Estimated by a model fitted to DFT

Compound & System & Theory & Pair binding energy (As_Ge(+1) + P_O(+5) → As_Ge–P_O(+6)) [eV] \\
\hline
tetragonal GeO2 & nearest-neighbor pair of P on the O site and As at a Ge site & ML-predicted HSE06 & -0.98 \\